These calculated values have been blurred a little, so none is exact

crystal, space group, case, method, remark, result
bulk 2H-WS2, -, C-on-S substitution directly beside Nb on the W sublattice, approximate HSE06, -, "energy lowering upon pairing, C_S(-1) + Nb_W(-1) → C_S–Nb_W(-2) -0.95 eV"
B4 ZnO, -, Sn-on-Zn substitution adjacent to a vacant O site, approximate HSE06, Sn_Zn–v_O(+4) may not be converged, binding energy (positive if they attract) (Sn_Zn(+2) + v_O(+2) → Sn_Zn–v_O(+4)) -2.25 eV
4H-SiC, -, Ga replacing a Si atom next to Mg at a Si site, approximate HSE06, -, 0/-1 charge-state transition energy above the VBM 0.4 eV
diamond cubic Si, Fd-3m, Ge_Si-In_Si complex, approximate HSE06, Ge_Si–In_Si(0) may not be converged, binding energy evaluated at the valence band's top 0.7 eV
bulk 2H-MoS2, -, H_i interstitial beside a V_S vacancy, approximate HSE06, -, binding energy at E_F = the conduction band's bottom 2.15 eV
zinc-blende ZnSe, -, In on Zn's site next to a vacancy of Se, approximate HSE06, -, binding energy associated with In_Zn(+1) + v_Se(+2) → In_Zn–v_Se(+3) -1.38 eV
monoclinic ZrO2, -, single La atom replacing Zr with La substituting for Zr as its nearest neighbour, approximate HSE06, the host may rearrange around La_Zr–La_Zr(+2); the host may rearrange around La_Zr(+1), fixed-charge binding energy for La_Zr(+1) + La_Zr(+1) → La_Zr–La_Zr(+2) 0.69 eV
Al2O3, C2/m, "interstitial Ca diffusion, θ-phase, charge +2", approximate HSE06, -, migration barrier (along [0 1 0]) 0.52 eV
wurtzite GaN, -, B on Ga's site next to Zn on Ga's site, approximate HSE06, -, distance of the 0/-1 level below the conduction band 2.93 eV
m-HfO2, -, missing hafnium atom beside a sulfur atom occupying an oxygen site, approximate HSE06, S_O–v_Hf can rearrange into a lower defect, transition level above valence band (-2/-4) 3.36 eV
wurtzite AlN, P63mc, complex of Li at an Al site and a Mg atom occupying an Al site, approximate HSE06, -, complex binding energy for total charge -2 -0.6 eV
Y3Al5O12, -, "K interstitial in the +1 charge state, garnet", approximate HSE06, "1 of the search's elastic bands or relaxations gave no result, which could hide a lower path", migration energy (in all three dimensions) 1.17 eV